Estimates, from a fitted model

For each compound: ML-estimated Debye characteristic temperature [K]; ML-estimated formation enthalpy [eV/atom]; ML-estimated thermal conductivity [W/mK]; ML-estimated polycrystalline bulk modulus [GPa]
Pt3Bi4Mn3 [I-43d]: 160 -0.30 5.3 89
LaNiBGa: 339 -0.55 14.4 101
Hf0.97Ti0.03As1.4Se0.5: 318 -1.01 3.08 120
InZr2N: 403 -1.20 21.0 157
LaAs2Fe: 287 -0.93 2.88 80
Os2YGe2: 275 -0.47 13.9 159
Ru0.5Pt0.5Sb3: 237 -0.32 2.61 96
Cu(FeSe)2 [I4/mmm]: 233 -0.28 2.80 51
W3Ce2As5: 297 -0.69 4.66 124
EuBTeAs [P4/nmm]: 203 -0.79 3.73 44.8
Mn2C3: 638 0.16 19.5 168
Ag2CsSe2: 144 -0.59 1.19 30.7
DyCoAs0.98P0.02O: 325 -1.93 6.5 111
BaSiPb: 199 -0.50 5.7 33.4
Sr8Ga3.9Si10Ge32.1: 300 -0.25 7.0 65
Mn9Sn2Ge3Ir2Rh3: 313 -0.32 5.7 134
Te2Sn: 153 -0.21 1.66 29.0
magnesium germanium phosphide (MgGeP2): 400 -0.41 21.5 71
Sr2Zn2FeSe2O2: 249 -1.76 2.00 67
SmSr2As2: 243 -1.34 1.43 47.4
AlFeZnO4: 639 -2.40 6.8 188
GdSiPd: 266 -1.01 9.1 113
FeInO: 300 -0.94 5.8 101
RbCoAs: 184 -0.37 3.90 26.3